a SrHf₀.₅Zr₀.₅O₃/Pb₀.₅Ba₀.₅TiO₃ heterostructure, (001) orientation, at the in-plane lattice constant of SrTiO₃ was studied in an ML model of a dielectric-dependent hybrid + spin-orbit coupling (remark: this method failed a lab check), where its conduction band offset E_c(Ba₀.₅Pb₀.₅TiO₃) − E_c(SrZr₀.₅Hf₀.₅O₃) equals -2.18 eV.